compound & space group & functional & electron mass parallel to the c-axis [m0] \\
\hline
strontium fluoroapatite & P6$_{3}$/m & ML-r²SCAN & 0.50 \\
Tl2BiGaS4 & Pmn21 & ML-r²SCAN & 0.39 \\
Sr$_{6}$VAsO$_{12}$ & R$\bar{3}$ & ML-r²SCAN & 11.1 \\
La$_{2}$NBr$_{3}$ & Ibam & ML-r²SCAN & 1.23 \\
Be$_{3}$AsN & R3c & ML-r²SCAN & 0.45 \\
Ba$_{3}$InBi$_{3}$ & Cmce & ML-r²SCAN+rVV10 & 0.45 \\
Mg$_{4}$AsS$_{2}$Cl & I4/mmm & ML-r²SCAN & 0.39 \\
Li$_{7}$Er$_{8}$AgF$_{32}$ & P4/mmm & ML-r²SCAN & 0.91 \\
Sr$_{2}$CrAsO$_{6}$ & P2/m & ML-r²SCAN+U & 0.65 \\
KNaZrS$_{3}$ & P2$_{1}$/m & ML-r²SCAN+rVV10 & 1.92 \\
K2CaF2Cl2 & I4/mmm & ML-r²SCAN+rVV10 & 0.52 \\
Ba$_{2}$MgSbAs & Cmc2$_{1}$ & ML-r²SCAN+rVV10 & 0.63 \\
LaAgSeS & R$\bar{3}$m & ML-r²SCAN+rVV10 & 0.60 \\
FrPbF3 & R3c & ML-r²SCAN & 0.66 \\
RbGdS2 & R-3m & ML-r²SCAN+rVV10 & 0.73 \\
Gd2Be2GeO7 & P-421m & ML-r²SCAN & 2.76 \\